Neural-network predictions for real and hypothetical materials

According to ML-r2SCAN with HSE06 band edges, the point defect Vac_{S} in Cu2ZnVSe3S (Cm, #8) (at the allowed chemical potentials that minimize its formation energy) (remark: further charges may be stable) has a formation energy with Fermi level at valence band top (charge 0) of 2.27 eV.
At the ML-DFT (r2SCAN) level, Ba3Ir2BiO9 (P63/mmc) shows a net magnetic moment of 0.004 μB/atom.
At the ML-DFT (r2SCAN) level, YPd2Ga4 (Pnma, #62) shows an interband ε2 (2 eV) of 18.1.
According to ML-DFT (r2SCAN), C9H5Cl2NO (P2/c, #13) (temperature: 300 K) has a tunnelling percent of conductivity of 17.8.
At the ML-DFT (r2SCAN) level, Cs2RbTbF6 (Fm-3m, #225) shows a distance to the next conduction band of 1.36 eV.
According to ML-r2SCAN+rVV10 and r2SCAN, Ca2HgAs2 (Cmc2_1, #36) has a largest longitudinal e of 0.95 C/m².
According to ML-r2SCAN+rVV10, Ba2Li3CuSn2S8 (P1, #1) has a longitudinal sound speed of 4.16 km/s.
At the ML-hybrid DFT (HSE06) level, K2NaCrCl6 (Fm-3m) shows an estimated least direct gap of 3.92 eV.
At the ML-r2SCAN+rVV10 level, an orthorhombic Pd3Te2(110)/face-centered cubic Pd(111) junction, lattice match 2 shows a contact potential of -0.39 eV.
According to ML-DFT (r2SCAN), MgAl2Se2S2 (R3, #146) has a cohesive energy of 4.08 eV/atom.
At the ML-r2SCAN+U level, Ra3CaMn2Ti2O12 (I4122) shows a log moment slope with log volume of 0.62.
At the ML-r2SCAN shifted to the HSE06 gap level, Sr2CuGdO4 (P4/mmm, #123) shows a refractive index at 589 nm of 2.01.
According to ML-DFT (r2SCAN), Sr2AcCu2AlO7 (Ima2, #46) has a magnon bandwidth of 500 meV.
At the ML-DFT (r2SCAN) level, Na2CuCl4 (P-1, #2) shows a zero point energy of 28.5 meV/atom.
At the ML-DFT (r2SCAN) level, Ca5Si2N6 (C2/m, #12) shows a volume of 14.0 Å³/atom.
At the ML-r2SCAN+rVV10 level, AuAsCl6 (P-1, #2) shows an electron density of states mass of 2.9 m_e.